According to ML-DFT (r2SCAN), CuPt2Sb [#139] has a density of 14.9 g/cm³.
At the ML-DFT (r2SCAN) level, Al5In2Ag4 [#12] shows a density of 6.36 g/cm³.
According to ML-DFT (r2SCAN), Pd6Ni5Zn4Y12Ca6 [#160] has a density of 5.47 g/cm³.
According to ML-r2SCAN+rVV10, N12H16O3 [#2] has a density of 1.53 g/cm³.
According to ML-DFT (r2SCAN), Be2Cs4TeS2 [#4] has a density of 3.53 g/cm³.
According to ML-DFT (r2SCAN), Na3P [#225] has a density of 2.07 g/cm³.
At the ML-DFT (r2SCAN) level, Co9La2Ca [#166] shows a density of 7.52 g/cm³.
At the ML-r2SCAN+rVV10 level, RhIr2S4O4 [#162] shows a density of 7.22 g/cm³.
According to ML-DFT (r2SCAN), ZnAu4Mg2Ge [#166] has a density of 11.7 g/cm³.
At the ML-hybrid DFT (HSE06) level, Ni2Mg7CaO10 [#12] shows a density of 4.20 g/cm³.
According to ML-DFT (r2SCAN), ZrNbCo3 [Fm-3m] has a density of 8.48 g/cm³.
According to ML-DFT-LDA, InZr2N MAX phase has a density of 7.82 g/cm³.